Estimates, from a fitted model

# ML-estimated bulk modulus B [GPa]; ML-estimated Debye temperature Θ_D [K]; ML-estimated thermal conductivity [W/(m K)]; ML-estimated mean atomic volume [Å³]; ML-estimated enthalpy of formation ΔH_f [eV/atom]
Y$_3$Se$_2$NO = 85 311 2.95 20.5 -2.6
V$_2$Ge$_3$H$_7$ = 35.7 364 5.6 11.11 -0.03
Na$_2$CaMg$_{0.9}$V$_2$Sn$_{0.1}$O$_8$ = 77 494 2.96 12.89 -2.7
Ag$_2$Ho$_2$In$_2$S$_7$ = 65 224 1.13 22.9 -1.2
MnS2O4 (Fd-3m) = 47.3 343 2.87 14.38 -1.5
F$_2$ = 4.01 157 2.33 15.15 -0.22
LiMgF$_3$ = 85 634 6.8 9.81 -3.6
HfIn$_8$O$_8$ = 102 301 3.57 16.67 -1.8
Na$_2$Zn$_5$Co$_6$Si$_6$O$_{27}$ = 136 558 3.33 10.81 -2.2
PrPt12 (I4/mmm) = 233 234 30.3 16.49 -0.20
CeSiS$_4$ = 52 293 1.62 23.1 -1.6
Pd$_{0.75}$Ta$_{0.25}$C = 178 322 16.5 11.76 0.08
K$_2$RhO$_3$ = 42.8 274 2.39 16.94 -1.4
EuPd$_3$B$_{0.456}$Cr$_{0.024}$ = 131 221 14.5 16.44 -0.67
Be3In1.96Cr0.04Si6O18 = 164 666 7.0 11.84 -2.9
W$_2$SiC = 298 421 29.1 12.39 -0.17